## CaMgSnO₄ (space group No. 74)
ML-r²SCAN results
hole effective mass: 2.96 m0

## C6H14MgN8O14 (space group P-1)
ML-r2SCAN+rVV10 results
conduction-band effective mass: 10.5 m0

## La₆Cu₇Ni₃Pt₈ (space group No. 28)
ML-r²SCAN results
plasma energy: 2.68 eV

## NbC(100) deposited on Pb₃O₄(100)
ML-r2SCAN+rVV10 results
remark: this method failed a lab check
interfacial work of separation: 1.47 J m⁻²

## Al7Ru2Pb6O7 (space group Cmmm)
ML-GGA-PBEsol results
predicted bandgap: 0.00 eV

## AgCdPS₄ (space group No. 33), Ag vacancy
ML-r2SCAN with HSE06 band edges results
remark: further charges may be stable
(+/0) level relative to the valence band maximum: 0.19 eV

## NaBeTl₃W₂O₉(112̄0) (space group No. 156)
ML-r²SCAN results
surface energy σ: 0.33 J m⁻²

## In₀.₈₇₅Ga₀.₁₂₅As₀.₃₇₅P₀.₆₂₅/In₀.₁₈₇₅Al₀.₃₁₂₅Ga₀.₅As₀.₁₂₅Sb₀.₈₇₅ heterostructure, (001) orientation, at the in-plane lattice constant of InP
ML-HSE06 with spin–orbit coupling results
remark: this method failed a lab check
VBO (first layer − the second layer): -0.93 eV

## MgZnSe₂ (space group No. 31), Zn vacancy
ML-HSE results
remark: further charges may be stable
(+/0) level relative to the valence band maximum: 0.36 eV

## CuZn2O3 (space group P21/c), (100) surface
ML-r2SCAN+U+rVV10 results
IP: 5.41 eV

## amorphous Ge26As18Te39Se17
ML-r2SCAN+rVV10 results
remark: a learned potential made the glass
modulus of elasticity: 21.1 GPa

## Cu₆Ni₃Sn₁₀Te₁₆Se₆ (space group No. 25)
ML-r2SCAN+rVV10 results
remark: without LO-TO splitting
maximum zone-center phonon frequency (no LO-TO splitting): 214 cm⁻¹

## HInSe₂ (space group No. 9), H vacancy
ML-r2SCAN with HSE06 band edges results
remark: further charges may be stable
(0/-) level relative to the valence band maximum: 0.96 eV

## V₂O₅ (space group No. 12), Si substitutional on vanadium
an ML model of the study of a defect (r2SCAN+rVV10, against HSE06's band edges) results
remark: further charges may be stable
ΔEf of the defect at midgap under optimal growth conditions for its formation: 2.45 eV

## BiZnS₂Br (space group No. 12), for T = 300 K
ML-r²SCAN results
isotope-pure lattice thermal conductivity (LTC): 1.01 W m-1 K-1

## CdGeN2 (space group Pna21), interstitial H
ML-DD-RSH-CAM results
remark: further charges may be stable
(+/0) level relative to the valence band maximum: 2.55 eV

## Mg₃MnGa₆Pt₉ (space group No. 1)
ML-r²SCAN results
predicted bandgap: 0.00 eV

## Cs₃Na₆Be₂Zn₇P₉ (space group No. 2)
ML-r²SCAN results
shear modulus μ: 26.9 GPa

## bilayer of CrTe₂
ML-r2SCAN+rVV10 results
remark: this method failed a lab check
work of adhesion: 0.509 J m⁻²

## Pb₂HfO₄ (space group No. 119)
ML-r2SCAN+rVV10 results
shear modulus μ: 25.2 GPa

## amorphous Ta-Al-Hf-Zr-O (cation ratio Ta:Al:Hf:Zr = 31:30:23:16)
ML-r2SCAN+rVV10 results
remark: a learned potential made the glass
mass density: 6.82 g cm⁻³

## Y6O8(O2) (space group C2/m)
ML-r²SCAN results
conduction-band effective mass: 1.55 m0

## TaCr₂ on a BeTe(001) substrate
ML-r²SCAN results
interfacial energy σ: 1.51 J m⁻²

## amorphous Ti65Ta28Ca7 oxide
ML-r2SCAN+rVV10 results
remark: a learned potential made the glass
modulus of elasticity: 107 GPa

## C₃₆H₃₄N₂CuO₆ (space group No. 2)
ML-r2SCAN+rVV10 results
shear modulus μ: 5.8 GPa

## amorphous Si₂₄.₅B₇.₇Zr₄.₄O₅₁.₃N₁₂
ML-r2SCAN+rVV10 results
remark: a learned potential made the glass
mass density: 2.65 g cm⁻³

## BaLaV₂O₆ (space group No. 65)
ML-r²SCAN results
formation energy from the elements: -3.12 eV/atom

## amorphous Hf-Na-La-O (cation ratio Hf:Na:La = 66:24:10)
ML-r2SCAN with HSE06's shift results
remark: a learned potential made the glass; this method failed a lab check
predicted optical band gap (Tauc): 5.52 eV

## K₃In₈Sb₂Te₃P₅(100) (space group No. 2)
ML-r2SCAN+rVV10 results
IP: 4.36 eV

## Ba3UN4 (space group Fmm2), U on Ba's site
ML-DD-RSH-CAM results
remark: further charges may be stable
(+/0) level relative to the valence band maximum: 2.05 eV

## Si₀.₁₂₅Ge₀.₈₇₅/Al₀.₅₆₂₅Ga₀.₄₃₇₅As heterostructure, (110) orientation, at the in-plane lattice constant of Si₀.₆₅₆₂₅Ge₀.₃₄₃₇₅
ML-HSE06 with spin–orbit coupling results
remark: this method failed a lab check
VBO (first layer − the second layer): 0.84 eV

## TlTaCl₆ (space group No. 8)
ML-HSE results
predicted bandgap: 3.56 eV